In place of calculations or measurements, all entries below give a machine-learned model's estimate of what the named method would yield. Some random noise has been added.

For In(101) on β-gallia-type Al2O3(100) with a sheet density of 2.3e14 O atoms per cm² trapped beneath the film (remark: this method failed a lab check: a work of adhesion's change between two substrates), the impurity-modified work of separation expected from ML-predicted r2SCAN+rVV10 is about 0.9 J/m².
With ML-predicted r2SCAN, the interfacial segregation energy for one Zr atom in an interstitial position at the interface that SiGe(110) forms with Cr (remark: an idealized interface) is about -1.83 eV.
In the case of ZrAg on Si(001) with one N atom in place of a host Si atom at the interface (remark: an idealized interface), the bulk-to-interface segregation energy from ML-predicted r2SCAN is about -3.62 eV.
Turning to the nearest-neighbour configuration of a single Br atom replacing O and an empty Ge lattice site in GeO2 (P42/mnm), the ML-predicted HSE06 complex binding energy (sum of the two neutral formation energies minus that of the neutral pair) amounts to about 7.6 eV.
Note on the Sb(0001)/Si-ended CoSi(111) (FeSi structure) boundary decorated with F at 1.11 monolayer coverage (remark: this method has passed no lab check, and failed one on pairs that react): relaxed work of separation (cost per unit area of detaching the film, with the impurity on the more favourable face) with ML-predicted r2SCAN+rVV10 is 0.44 J/m2.
Here the relaxed work of adhesion for Pd(001) on W2C(111) (ζ-Fe2N structure) with P at a coverage of 1/4 ML trapped beneath the film (remark: this method has passed no lab check, and failed one on pairs that react) is given by ML-predicted r2SCAN+rVV10 as about 3.7 J/m².
The ML-predicted r2SCAN result for the dopant segregation energy (best interface site relative to the semiconductor interior, negative if the interface is preferred) of interstitial Al at the Cu/Si(110) interface (remark: an idealized interface) is -2.0 eV.
Modelling interstitial O placed at the Ru (hcp)-on-Ge(110) interface (remark: an idealized interface) with ML-predicted r2SCAN, one finds that the interfacial dopant segregation energy is -0.8 eV.
Question: For a defect pair in wurtzite ZnO with a single Si atom replacing Zn next to substitutional F on the O site, what is the pair binding strength (energy by which the neutral pair lies below its separate neutral constituents) in ML-predicted HSE06? Answer: -1.07 eV.
Note on a pair of adjacent defects in tetragonal SrTiO3 comprising Hf at a site normally held by Ti and P occupying one O site (remark: all defects neutral): defect-pair binding energy with ML-predicted HSE06 is -0.1 eV.
If ML-predicted HSE06 is used for Ge (Fd-3m) with Cu at an interstitial site sitting right next to the Cu_i defect, the resulting binding energy (energy released when two neutral defects form a neutral pair) is 0.4 eV.
Using ML-predicted HSE06, we find that the association energy (energy released on pairing, with all species neutral) for the 1NN complex of O substituting for Si with substitutional Cr on the Ge site in SiGe, ordered as zinc blende (the real alloy is random) is about 2.43 eV.
For the total association energy (energy released when the vacancy and all dopants come together, all species neutral) of the dopant-decorated vacancy NBe2V in Ge, ML-predicted HSE06 yields 2.99 eV.
